Machine-learning estimates, not calculations

Compound; System; Method; Binding energy (positive if they attract) (between neutral defects) [eV]
ferroelectric orthorhombic HfO2; Li_Hf-W_Hf; ML-estimated HSE06; 4.6